Properties predicted by machine learning for possibly hypothetical materials (not first-principles results):

According to ML-DFT (r2SCAN), CaTa<sub>5</sub>Bi<sub>4</sub> (Pc) has a plasma frequency of 2.8 eV.

At the ML-DFT (r2SCAN) level, HfGePt2 (I4/mmm) shows a plasma frequency of 4.1 eV.

According to ML-DFT (r2SCAN), Sr<sub>3</sub>Y<sub>14</sub>Cu<sub>7</sub>As<sub>14</sub>Pt<sub>7</sub>O<sub>16</sub> (Amm2) has a plasma frequency of 2.5 eV.

According to ML-DFT (r2SCAN), La<sub>12</sub>Co<sub>22</sub>SiP<sub>18</sub> (I-4) has a plasma frequency of 1.4 eV.